formula, functional, remark, predicted optical band gap (Tauc) [eV]
"Si–Hf–O–N glass (29 at.% Si, 10.2 at.% Hf, 25.5 at.% O and 35.3 at.% N)", ML-r²SCAN with HSE06's shift, a learned potential made the glass; this method failed a lab check, 4.0
amorphous As25Sb22Se53, ML-r²SCAN with HSE06's shift, a learned potential made the glass; this method failed a lab check, 1.3
Ge15.4Mg12.4Hf9.7O62.5 glass, ML-r²SCAN with HSE06's shift, a learned potential made the glass; this method failed a lab check, 4.8
amorphous Li46Si45Y9 oxide, ML-r²SCAN with HSE06's shift, a learned potential made the glass; this method failed a lab check, 6.5
Zn19.2Al14.3Ta7.4O59.1 glass, ML-r²SCAN with HSE06's shift, a learned potential made the glass; this method failed a lab check, 4.3
amorphous B50Si37Nb13 oxynitride with 15% N, ML-r²SCAN with HSE06's shift, a learned potential made the glass; this method failed a lab check, 4.2
NbGaGeSe glass (atomic ratio Nb:Ga:Ge:Se = 23:20:36:21), ML-r²SCAN with HSE06's shift, a learned potential made the glass; this method failed a lab check, 1.5
Al18P12.8K6.8O62.4 glass, ML-r²SCAN with HSE06's shift, a learned potential made the glass; this method failed a lab check, 6.6
Ta15.7Ge15.1O69.3 glass, ML-r²SCAN with HSE06's shift, a learned potential made the glass; this method failed a lab check, 5.0
Si24.6Al8Ti2.1O65.3 glass, ML-r²SCAN with HSE06's shift, a learned potential made the glass; this method failed a lab check, 4.7
Ta12.6Y10.9Si9.6O66.9 glass, ML-r²SCAN with HSE06's shift, a learned potential made the glass; this method failed a lab check, 5.1
ZnWTe glass (atomic ratio Zn:W:Te = 12:10:78), ML-r²SCAN with HSE06's shift, a learned potential made the glass; this method failed a lab check, 0.8
amorphous Zr50Na26P24 oxide, ML-r²SCAN with HSE06's shift, a learned potential made the glass; this method failed a lab check, 5.5
Ba31.85Nb9.77La0.85O57.54 glass, ML-r²SCAN with HSE06's shift, a learned potential made the glass; this method failed a lab check, 4.3
amorphous Sn54Li30W16 oxide, ML-r²SCAN with HSE06's shift, a learned potential made the glass; this method failed a lab check, 3.6
In27.7Ge6.3W3O63 glass, ML-r²SCAN with HSE06's shift, a learned potential made the glass; this method failed a lab check, 2.9
amorphous Pb58Nb27Zr10Bi5 oxide, ML-r²SCAN with HSE06's shift, a learned potential made the glass; this method failed a lab check, 3.3
"Si–Mg–La–O–N glass (33.5 at.% Si, 6.1 at.% Mg, 1.2 at.% La, 27.8 at.% O and 31.4 at.% N)", ML-r²SCAN with HSE06's shift, a learned potential made the glass; this method failed a lab check, 5.1
Zn37.1Si4.5W3.1O55.4 glass, ML-r²SCAN with HSE06's shift, a learned potential made the glass; this method failed a lab check, 3.1
TiSbS glass (atomic ratio Ti:Sb:S = 47:32:21), ML-r²SCAN with HSE06's shift, a learned potential made the glass; this method failed a lab check, 2.0
Nb16.1Zr9.8La5.7O68.4 glass, ML-r²SCAN with HSE06's shift, a learned potential made the glass; this method failed a lab check, 4.4
Si24.8Al8Li3.6O63.5 glass, ML-r²SCAN with HSE06's shift, a learned potential made the glass; this method failed a lab check, 6.9
amorphous Ge32Te38S30, ML-r²SCAN with HSE06's shift, a learned potential made the glass; this method failed a lab check, 0.8
AgGeS glass (atomic ratio Ag:Ge:S = 4:11:85), ML-r²SCAN with HSE06's shift, a learned potential made the glass; this method failed a lab check, 2.0